Estimated by a model fitted to DFT

The (Zr$_{Zn}$ + N$_{Se}$) complex in ZnSe was studied in ML-estimated HSE06 hybrid DFT (remark: shallow levels aren't counted), where its transition level ε(1+/0) measured from the VBM equals 2.26 eV. Within ML-HSE06 hybrid DFT, the (Ta$_{Hf}$ + Si$_{O}$) complex in m-HfO$_2$ (remark: shallow levels aren't counted) is found to have a transition level ε(5+/3+) measured down from the CBM of 3.36 eV. Fe on Ga's site next to P on As's site in zinc-blende GaAs in F-43m was studied in ML-predicted HSE06 hybrid DFT (remark: shallow levels aren't counted), where its transition level ε(0/1-) measured from the VBM equals 0.48 eV. Within ML-estimated r2SCAN meta-GGA, P migration by the interstitial mechanism in HfSiO4 in I41/amd (zircon-type, charge +3) is found to have a migration barrier of 1.84 eV. The (Li$_{i}$ + N$_{O}$) complex in rutile GeO$_2$ in P4$_2$/mnm was studied in ML-predicted HSE06 hybrid DFT, where its E$_b$ (N$_{O}^{5+}$ + Li$_{i}^{1+}$ ⇌ (N$_{O}$–Li$_{i}$)$^{6+}$, energy cost of separating the pair) equals -1.09 eV. Within ML-predicted HSE06 hybrid DFT, the (Na$_{i}$ + Nb$_{Zr}$) complex in monoclinic ZrO$_2$ in P2$_1$/c is found to have an E$_b$ (Nb$_{Zr}^{1+}$ + Na$_{i}^{1+}$ ⇌ (Nb$_{Zr}$–Na$_{i}$)$^{2+}$, energy cost of separating the pair) of -0.04 eV. Within ML-estimated HSE06 hybrid DFT, Ba on Si's site next to Mg on Si's site in α-quartz SiO2 in P3221 is found to have an E$_b$ (Ba$_{Si}^{0}$ + Mg$_{Si}^{0}$ ⇌ (Ba$_{Si}$–Mg$_{Si}$)$^{0}$, energy cost of separating the pair) of 4.37 eV. Within estimated HSE06 hybrid DFT, the (K$_{i}$ + C$_{i}$) complex in beta-Si$_3$N$_4$ is found to have an E$_b$ (C$_{i}^{0}$ + K$_{i}^{1+}$ ⇌ (C$_{i}$–K$_{i}$)$^{1+}$, energy cost of separating the pair) of 0.7 eV. Migration of the As interstitial in ordered crystalline InGaZnO$_4$ in P2/m (charge state +5) was studied in ML-estimated r2SCAN meta-GGA, where its migration barrier equals 1.97 eV. Within ML-HSE06 hybrid DFT, the (Si$_{Sn}$ + Ga$_{Sn}$) complex in alpha-SnO (remark: shallow levels aren't counted) is found to have a transition level ε(1+/0) measured from the VBM of 0.2 eV. The (Si$_{Sn}$ + C$_{O}$) complex in cassiterite (SnO$_2$) was studied in surrogate HSE06 hybrid DFT (remark: shallow levels aren't counted), where its transition level ε(4+/2+) measured from the VBM equals 1.67 eV. Within surrogate HSE06 hybrid DFT, the (Si$_{Zr}$ + Li$_{Zr}$) complex in ordered Hf$_{0.5}$Zr$_{0.5}$O$_2$ in Pc (ordered alloy structure) is found to have an E$_b$ (neutral pair from neutral constituents, energy cost of separating the pair) of 1.22 eV. Within estimated r2SCAN meta-GGA, migration of the Au interstitial in rhombohedral LiTaO$_3$ in R3c (charge state -1) is found to have a migration barrier of 1.06 eV. The (Na$_{Zn}$ + Ca$_{Zn}$) complex in ZnO was studied in ML-predicted HSE06 hybrid DFT, where its E$_b$ (Fermi energy at mid-gap, energy cost of separating the pair) equals -0.07 eV. Within ML-HSE06 hybrid DFT, the (Co$_{i}$ + Sb$_{Si}$) complex in Si is found to have an E$_b$ (Sb$_{Si}^{1+}$ + Co$_{i}^{0}$ + e⁻ ⇌ (Sb$_{Si}$–Co$_{i}$)$^{0}$, energy cost of separating the pair) of 0.06 eV. Within ML-estimated HSE06 hybrid DFT, the (Be$_{i}$ + N$_{O}$) complex in sinoite (Si$_2$N$_2$O) (remark: shallow levels aren't counted) is found to have a transition level ε(1+/1-) measured from the VBM of 5.16 eV. Within estimated HSE06 hybrid DFT, C on Si's site next to interstitial Mn in 4H-SiC in P63mc (remark: shallow levels aren't counted) is found to have a transition level ε(2+/1+) measured down from the CBM of 1.99 eV. Within ML-estimated HSE06 hybrid DFT, the (P$_{O}$ + As$_{O}$) complex in β-Ga$_2$O$_3$ in C2/m (remark: shallow levels aren't counted) is found to have a transition level ε(2+/1+) measured down from the CBM of 1.84 eV. Migration of the Pd interstitial in bixbyite In$_2$O$_3$ in Ia$\bar{3}$ (charge state +3) was studied in ML-predicted HSE06 hybrid DFT, where its migration barrier equals 1.3 eV. The (O$_{i}$ + Ni$_{Al}$) complex in α-Al$_2$O$_3$ was studied in ML-estimated HSE06 hybrid DFT, where its E$_b$ (Ni$_{Al}^{1-}$ + O$_{i}^{2-}$ ⇌ (Ni$_{Al}$–O$_{i}$)$^{3-}$, energy cost of separating the pair) equals -0.07 eV. Migration of the Ni interstitial in tetragonal SrTiO$_3$ in I4/mcm (charge state 0) was studied in ML-estimated r2SCAN meta-GGA, where its migration barrier equals 1.27 eV. The (Re$_{Cd}$ + Ag$_{Cd}$) complex in CdTe was studied in ML-predicted HSE06 hybrid DFT (remark: shallow levels aren't counted), where its transition level ε(0/1-) measured from the VBM equals 1.5 eV. Ge on Ga's site next to interstitial Ga in wurtzite GaN in P63mc was studied in ML-estimated HSE06 hybrid DFT, where its E$_b$ (Fermi energy at mid-gap, energy cost of separating the pair) equals -1.02 eV. Within ML-estimated HSE06 hybrid DFT, the (Li$_{Mg}$ + Be$_{Mg}$) complex in MgO is found to have an E$_b$ (Fermi energy at the conduction band edge, energy cost of separating the pair) of 0.02 eV. Within surrogate HSE06 hybrid DFT, the (Li$_{i}$ + V$_{P}$) complex in InP is found to have an E$_b$ (neutral pair from neutral constituents, energy cost of separating the pair) of 1.06 eV. Within surrogate r2SCAN meta-GGA, migration of the Hf interstitial in bulk 2H-WS$_2$ in P6$_3$/mmc (charge state +1) is found to have a migration barrier of 1.76 eV. Within surrogate r2SCAN meta-GGA, W migration by the vacancy mechanism in ZnS in F-43m (zinc-blende, on Zn's site, paired with a vacancy of Zn, charge 0) is found to have a migration barrier of 1.85 eV. Within ML-predicted HSE06 hybrid DFT, the (Ti$_{La}$ + Ga$_{La}$) complex in hexagonal La$_2$O$_3$ in P$\bar{3}$m1 is found to have an E$_b$ (Ga$_{La}^{0}$ + Ti$_{La}^{0}$ ⇌ (Ga$_{La}$–Ti$_{La}$)$^{0}$, energy cost of separating the pair) of 0.2 eV. Within ML-estimated HSE06 hybrid DFT, the (Zn$_{C}$ + P$_{C}$) complex in C in Fd$\bar{3}$m is found to have an E$_b$ (P$_{C}^{1+}$ + Zn$_{C}^{1-}$ ⇌ (P$_{C}$–Zn$_{C}$)$^{0}$, energy cost of separating the pair) of 1.2 eV. A defect pair of a substitutional Be impurity at the Y site and a substitutional Mn impurity at the Y site in cubic Y$_2$O$_3$ in #206 was studied in ML-HSE06 hybrid DFT (remark: shallow levels aren't counted), where its transition level ε(1-/2-) measured down from the CBM equals 2.72 eV. Re on B's site next to a vacancy of N in h-BN in P63/mmc was studied in ML-estimated HSE06 hybrid DFT (remark: shallow levels aren't counted), where its transition level ε(0/1-) measured from the VBM equals 4.05 eV. Migration of the Zr interstitial in orthorhombic YF$_3$ in Pnma (charge state +4) was studied in ML-predicted HSE06 hybrid DFT, where its migration barrier equals 2.31 eV.